Estimates for ideal, clean interfaces

Crystal; Theory; Remark; W_sep [J/m2]
cubic NiAl(111)/tetragonal Sr2Nb5O9(001) junction; ML-r2SCAN+rVV10; -; 1.6
antifluorite Rh2P(100)/tetragonal PrOCl(001) junction; ML-r2SCAN+rVV10; this method failed a lab check: work of separation; 1
hexagonal Hf3Al3C5(0001)/TiO2(112) (I41/amd) junction; ML-r2SCAN+rVV10; this method failed a lab check: work of separation; 2.6
full-Heusler Co2FeAl(110)/cubic Cs2PtCl6(110) junction; ML-r2SCAN+rVV10; this method failed a lab check: work of separation; 0.7
L12 ScRh3(100)/cubic ZnS(100) junction; ML-r2SCAN+rVV10; this method failed a lab check: work of separation; 2.8
L12 Ni3Si(100)/orthorhombic Bi2TeO6(010) junction; ML-r2SCAN+rVV10; this method failed a lab check: work of separation; 2.6
orthorhombic ScSi(010)/orthorhombic Ti6Ge5(011) junction; ML-r2SCAN+rVV10; -; 2.2
tetragonal Ta4N5(001)/tetragonal Fe2B(001) junction; ML-r2SCAN+rVV10; -; 3.2
cubic LaMg2(111)/rhombohedral Ba3Nb2O8(0001) junction; ML-r2SCAN+rVV10; this method failed a lab check: work of separation; 1
B2 ThTe(100)/cubic CoCr2O4(100) junction; ML-r2SCAN+rVV10; this method failed a lab check: work of separation; 4.7
trigonal BiPO4(0001)/trigonal SnS2(0001) junction; ML-r2SCAN+rVV10; -; 0.2
hexagonal Ru(10-11)/β-Ta2N(0001) junction; ML-r2SCAN+rVV10; -; 6.9
tetragonal HfH2(101)/cubic PtSn2(111) junction; ML-r2SCAN+rVV10; -; 1.4
NaCl-type InTe(100)/cubic ScPt3(100) junction; ML-r2SCAN+rVV10; -; 2.1
Pnma IrSi(010) on Im-3m V(110); ML-r2SCAN+rVV10; -; 5
tetragonal Ba2CaWO6(110)/tetragonal GeO2(100) junction; ML-r2SCAN+rVV10; -; 0.9
orthorhombic antiperovskite Ca3AsN(110)/cubic CaF2(111) junction; ML-r2SCAN+rVV10; -; 0.5
tetragonal SnO2(100)/wurtzite-stannite Cu2HgSiSe4(110) junction; ML-r2SCAN+rVV10; -; 0.3
I41/amd TbAsO4(110) on F-43m GaN(100); ML-r2SCAN+rVV10; -; 2.1
hexagonal Hf(0001)/monoclinic TaTe2(20-1) junction; ML-r2SCAN+rVV10; -; 1.9
Im-3m W(100) on Cmcm InBr(010); ML-r2SCAN+rVV10; this method failed a lab check: work of separation; 1.6
orthorhombic IrGe(011)/TiO2(101) (I41/amd) junction; ML-r2SCAN+rVV10; this method failed a lab check: work of separation; 0.9
hexagonal LiPd(0001)/rhombohedral SbI3(0001) junction; ML-r2SCAN+rVV10; this method failed a lab check: work of separation; 1.6
Pa-3 CuS2(110) on Pbcn W2C(010); ML-r2SCAN+rVV10; -; 3.4
Pna21 MgGeN2(010) on Cmc21 Ge2ON2(110); ML-r2SCAN+rVV10; -; 3.6
face-centered cubic Ac(110)/tetragonal Ir3Si(110) junction; ML-r2SCAN+rVV10; -; 4.1
Ir(111) on Ta-ended Ta2N(0001) (ε-Fe2N structure); ML-r2SCAN+rVV10; this method has passed no lab check, and failed one on pairs that react; 6.8
tetragonal FePt(101)/rhombohedral MoB2(10-14) junction; ML-r2SCAN+rVV10; -; 3.3
hexagonal Ru2B3(10-11)/face-centered cubic Rh(100) junction; ML-r2SCAN+rVV10; -; 5.2
orthorhombic Pd3B(001)/monoclinic Pt3Si(10-1) junction; ML-r2SCAN+rVV10; -; 3.5
Pnma MoGe2(101) on Pmc21 AlInN2(010) [wurtzite (10-10)]; ML-r2SCAN+rVV10; this method failed a lab check: work of separation; 2.8
tetragonal BiOF(001)/cubic BaSe(100) junction; ML-r2SCAN+rVV10; -; 0.4